Estimates, from a fitted model

Table. ML-estimated bandgap [eV].
CsPb₀.₁Sn₀.₉I₃ (No. 62) 1.27
Zn3SbAsS3 1.38
Bi₆SiCu₃O₁₄ 2.28
BaErBrO₂ 5.11
AsCI₃BrNF₆ 2.40
Sm₀.₄Tm₀.₆H₆C₃O₉ 4.45
Sm₂CdMnO₆ 2.11
Ca₃WN₃.₉₂O₀.₀₈ 2.83
Cd0.94Zn0.06Se 1.76
AlCdInS₄ 3.23
Ama2 HgSnCuSe4 0.79
Ge0.05Mg0.95Se 3.92
Gd₂Hg₆N₃F₉ 2.81
MgCr₃S₄ 1.13
CsZrAg0.1Cu0.9Se3 0.90
Gd₀.₉₇Sc₀.₀₃Cl₃ 5.53
BrGaSb₂Te₄ 0.76
CaCd₂PN 1.19
WS0.6O1.4 1.75
Ba₀.₂₄Pb₂.₇₆P₂S₈ 2.44
Rb₃GaS₃ 3.53
NaAl₀.₁Ga₀.₉Si₃Se₈ 2.84
SrMg1.2Zn0.8Sb2 0.68
AgP(HO)2 3.90